Estimated by a model fitted to DFT

- P-6m2 TaN(10-11) on Cmcm LaRh(010): surrogate r²SCAN+rVV10 ideal work of separation 2.59 J m⁻²